# Properties predicted by machine learning (not simulated directly)

Fm-3m Rh(111)/P-3m1 CaZn2As2(0001) interface
functional: ML-r2SCAN+rVV10 with HSE06 band edges
remark: this method failed a lab check
p-type Schottky barrier: 0.50 eV

P6/mmm YB2(10-11) on Fm-3m PbTe(111)
functional: ML-r2SCAN+rVV10 with HSE06 band edges
remark: this method failed a lab check
p-type Schottky barrier: 0.84 eV

Cmcm YGe(001)/I-42m Cu2ZnSiTe4(001) interface
functional: ML-r2SCAN+rVV10 with HSE06 band edges
remark: this method failed a lab check
p-type Schottky barrier: 0.57 eV

Pm-3m YAg(110)/P63/m Si3N4(0001) interface, fit 2
functional: ML-r2SCAN+rVV10 with HSE06 band edges
remark: this method failed a lab check
p-type Schottky barrier: 2.23 eV